ML estimates for possibly hypothetical materials (not calculations).

According to ML-r²SCAN, crystalline Mo3HfC4 on amorphous Al2O3 with 7 O/nm² between them (remark: a learned potential made the glass; this method failed a lab check) has an effective work function of 4.7 eV.
According to ML-r²SCAN, HfO2 covered by AuLa (remark: a learned potential made the glass; this method failed a lab check) has an effective work function of 3.4 eV.
At the ML-r²SCAN level, HfO2 covered by crystalline Pd3ReN4, interfacial oxygen 2 nm⁻² (remark: a learned potential made the glass; this method failed a lab check) shows an effective work function of 4.8 eV.
According to ML-r²SCAN, HfO2 covered by Zr3Al (remark: a learned potential made the glass; this method failed a lab check) has an effective work function of 3.5 eV.
According to ML-r²SCAN, Al2O3 covered by crystalline MoScN2 (remark: a learned potential made the glass; this method failed a lab check) has an effective work function of 3.4 eV.
At the ML-r²SCAN level, ZrO2 covered by largely disordered Ni3Zr, interfacial oxygen 2 nm⁻² (remark: a learned potential made the glass; this method failed a lab check) shows an effective work function of 3.8 eV.
At the ML-r²SCAN level, HfO2 covered by BeGa (remark: a learned potential made the glass; this method failed a lab check) shows an effective work function of 3.6 eV.
At the ML-r²SCAN level, FeNb on amorphous Al2O3 (remark: a learned potential made the glass; this method failed a lab check) shows an effective work function of 3.9 eV.
According to ML-r²SCAN, Al2O3 covered by crystalline Hf3TaC4, interfacial oxygen 4.5 nm⁻² (remark: a learned potential made the glass; this method failed a lab check) has an effective work function of 3.7 eV.
At the ML-r²SCAN level, ZrO2 covered by W3Tl (remark: a learned potential made the glass; this method failed a lab check) shows an effective work function of 4.2 eV.
At the ML-r²SCAN level, ZrO2 covered by crystalline Os3Tc (remark: a learned potential made the glass; this method failed a lab check) shows an effective work function of 4.5 eV.
According to ML-r²SCAN, HfO2 covered by crystalline Hf3MoC4 (remark: a learned potential made the glass; this method failed a lab check) has an effective work function of 4.1 eV.
At the ML-r²SCAN level, HfSiO4 covered by Pd3Be, interfacial oxygen 7 nm⁻² (remark: a learned potential made the glass; this method failed a lab check) shows an effective work function of 5.9 eV.
At the ML-r²SCAN level, ZrO2 covered by Co3Al, interfacial oxygen 7 nm⁻² (remark: a learned potential made the glass; this method failed a lab check) shows an effective work function of 4.5 eV.
At the ML-r²SCAN level, Al2O3 covered by MnSi (remark: a learned potential made the glass; this method failed a lab check) shows an effective work function of 4.3 eV.
At the ML-r²SCAN level, HfO2 covered by PtIr (remark: a learned potential made the glass; this method failed a lab check) shows an effective work function of 5.0 eV.
According to ML-r²SCAN, Al2O3 covered by Ba3Zr (remark: a learned potential made the glass; this method failed a lab check) has an effective work function of 3.3 eV.
According to ML-r²SCAN, Al2O3 covered by MgTa (remark: a learned potential made the glass; this method failed a lab check) has an effective work function of 3.4 eV.
According to ML-r²SCAN, Al2O3 covered by crystalline V3WN4, interfacial oxygen 7 nm⁻² (remark: a learned potential made the glass; this method failed a lab check) has an effective work function of 6.1 eV.
At the ML-r²SCAN level, HfSiO4 covered by Ag3Ir (remark: a learned potential made the glass; this method failed a lab check) shows an effective work function of 4.3 eV.
According to ML-r²SCAN, HfO2 covered by largely disordered CdPt (remark: a learned potential made the glass; this method failed a lab check) has an effective work function of 4.5 eV.
At the ML-r²SCAN level, HfO2 covered by largely disordered NiIn (remark: a learned potential made the glass; this method failed a lab check) shows an effective work function of 4.1 eV.
At the ML-r²SCAN level, SiO2 covered by Ti3La (remark: a learned potential made the glass; this method failed a lab check) shows an effective work function of 3.2 eV.
At the ML-r²SCAN level, NbSi3 on amorphous Al2O3 (remark: a learned potential made the glass; this method failed a lab check) shows an effective work function of 4.1 eV.
According to ML-r²SCAN, ZrO2 covered by crystalline Nb3ZrN4 (remark: a learned potential made the glass; this method failed a lab check) has an effective work function of 3.6 eV.
According to ML-r²SCAN, HfO2 covered by crystalline Zr3Ta, interfacial oxygen 7 nm⁻² (remark: a learned potential made the glass; this method failed a lab check) has an effective work function of 3.6 eV.
According to ML-r²SCAN, SiO2 covered by BaCr (remark: a learned potential made the glass; this method failed a lab check) has an effective work function of 2.9 eV.
According to ML-r²SCAN, CuTi on amorphous ZrO2 (remark: a learned potential made the glass; this method failed a lab check) has an effective work function of 3.8 eV.
At the ML-r²SCAN level, Cd3Bi on amorphous SiO2 (remark: a learned potential made the glass; this method failed a lab check) shows an effective work function of 4.0 eV.
According to ML-r²SCAN, ZrO2 covered by Al3Re, interfacial oxygen 7 nm⁻² (remark: a learned potential made the glass; this method failed a lab check) has an effective work function of 3.6 eV.
According to ML-r²SCAN, crystalline Pd3Ir on amorphous HfO2 (remark: a learned potential made the glass; this method failed a lab check) has an effective work function of 5.1 eV.
At the ML-r²SCAN level, SiO2 covered by AuHf (remark: a learned potential made the glass; this method failed a lab check) shows an effective work function of 4.0 eV.